Properties predicted by machine learning for known or invented materials.

We ran ML-r2SCAN+rVV10 on cubic ZnSe(110) deposited on trigonal MgBe2N2(0001) (remark: this method failed a lab check) and found that its W_sep is 0.3 J m-2.
We ran an ML model of a dielectric-dependent hybrid + spin-orbit coupling on the junction between SrxCa1−xHfO3 (x = 0.5) and SrSnO3, coherently strained to (001)-oriented NdScO3 (remark: this method failed a lab check) and found that its conduction-band edge of SrSnO3 above that of Sr0.5Ca0.5HfO3 is -2.3 eV.
When a Ge2SiAs2(20-1) slab [C2/m] is calculated with ML-r²SCAN, the ionization energy is 4.9 eV.
We ran an ML model of a dielectric-dependent hybrid + spin-orbit coupling on the junction between β-AlInxGa1−xO3 (x = 0.5) and β-AlInxGa1−xO3 (x = 0.25), coherently strained to (−201)-oriented β-Ga2O3 (remark: this method failed a lab check) and found that its conduction-band edge of β-AlIn0.25Ga0.75O3 above that of β-AlIn0.5Ga0.5O3 is 0.3 eV.
When MoWN [P4/nmm] is calculated with ML-GGA-PBEsol, the bulk modulus B is 348 GPa.
We ran ML-GGA-PBEsol on TiTeO5 [P2_1] and found that its rigidity modulus is 78 GPa.
We ran an ML model of a dielectric-dependent hybrid + spin-orbit coupling on the junction between β-(AlxGa1−x)2O3 (x = 0.375) and β-AlGaO3, coherently strained to (−201)-oriented β-Al1.25Ga0.75O3 (remark: this method failed a lab check) and found that its valence-band edge of β-Al0.75Ga1.25O3 above that of β-AlGaO3 is 0.1 eV.
We ran ML-r2SCAN with HSE06's shift on a-(Zr0.62Hf0.22Ti0.16)O2 (remark: a learned potential made the glass; this method failed a lab check) and found that its predicted optical band gap E_g from the Tauc plot is 4.4 eV.
We ran ML-r²SCAN on Ba2V2O4(SeO3)3 [P2_1/c] and found that its ΔH_f is -2.1 eV atom⁻¹.
We ran ML-HSE on the (10-11) surface of AgCoO2 [P63/mmc] (from the bulk band edges) and found that its ionization energy is 5.7 eV.
We ran ML-HSE06 with spin-orbit coupling on Hf5VSb2 [I4/mcm] and found that its predicted energy band gap is 0.0 eV.
When Zr2WTc [Fm-3m] is calculated with ML-GGA-PBEsol, the rigidity modulus is 50 GPa.
We ran ML-r²SCAN on Hf8Ge3Si5O32 [P-4] and found that its predicted energy band gap is 5.2 eV.
When orthorhombic FeP2(010) deposited on rhombohedral AgScO2(0001) is calculated with ML-r2SCAN+rVV10 with HSE06 band edges, the valence-band edge of FeP2 above that of AgScO2 is -0.5 eV.
When Zn3MnVN4 [P-43m] is calculated with ML-r²SCAN, the bulk modulus B is 161 GPa.
We ran ML-HSE on MnCo8Cu7Se2O14 [P-1] and found that its ε_∞ is 6.0.